In place of calculations or measurements, all entries below give a machine-learned model's estimate of what the named method would yield. Some random noise has been added.

According to surrogate r2SCAN+rVV10, the work of adhesion (energy per area to part the interface into relaxed surfaces, leaving the impurity where the energy is lower) for the Cu(111)/CaO(001) (rock salt structure) stack with a sheet density of 5.0e14 O atoms per cm² between the layers (remark: this method failed a lab check: a work of adhesion's change between two substrates) equals 1.0 J/m2.
[surrogate HSE06] The binding energy for the nearest-neighbour pair of Fe on the Ge sublattice and a single Li atom replacing Ge in SiGe (F-43m) (remark: all defects neutral) is about 0.8 eV.
Note on one Pt atom in an interstitial position and the Ca_Zn substitutional defect side by side in zinc-blende ZnSe: association energy (energy released on pairing, with all species neutral) with surrogate HSE06 is 0.3 eV.
Using surrogate r2SCAN, we find that the segregation energy per dopant atom for Se at a site normally held by Ge placed at the ScSi-on-Ge(001) interface (remark: an idealized interface) is about -2.77 eV.
Using surrogate HSE06, we find that the attachment energy (one extra neutral interstitial joining a neutral cluster, positive if bound) for the dopant-decorated vacancy TeV in germanium with Zr at an interstitial site attached is 2.5 eV.
In this work, the binding energy (energy released when two neutral defects form a neutral pair) for an interstitial Ta atom paired with interstitial vanadium at nearest-neighbour distance in SiGe, ordered as zinc blende (the real alloy is random) at the surrogate HSE06 level is 1.1 eV.
The table lists the surrogate r2SCAN+rVV10 relaxed separation work (lower of the values for leaving the impurity on the film or on the substrate) for Sn(100) deposited over Cr at an areal density of 13.3 nm^-2 on Ga-ended 211 MAX-type Ti2GaC(0001) (remark: this method has passed no lab check, and failed one on pairs that react) as 3.1 J/m².
For a system consisting of the Mg(0001)/calcium hexaboride-type LaB6(111) interface with S at an areal density of 7.6 nm^-2 (remark: not checked against measurements), the surrogate r2SCAN work of separation (relaxed, with the impurity staying on whichever surface gives the lower energy) is about 0.25 J/m².
The surrogate r2SCAN number for the work of separation (relaxed, with the impurity staying on whichever surface gives the lower energy) of the interface between Nb(110) and rock salt-type HfN(110) containing a sheet density of 1.0e15 F atoms per cm² (remark: not checked against measurements) is about 0.39 J/m².
When the Cu(111)/WSi2(001) (molybdenum disilicide structure) stack with 3.6 atoms/nm² of Cl between the layers (remark: not checked against measurements) is treated with surrogate r2SCAN, the relaxed work of separation (impurity left on the energetically preferred surface) is 0.7 J/m2.
